Machine-learning estimates for real and hypothetical materials (not calculations):

According to ML-r2SCAN+rVV10, Fr3 H12 K2 Rb3 Tl4 [P2/c] has an energy separation between the two lowest conduction bands of 0.2 eV.
According to ML-r2SCAN+U, Ni1 O4 Ti1 Zn1 [Imma] has a spacing between the uppermost valence band and the next one of like spin of 0.08 eV.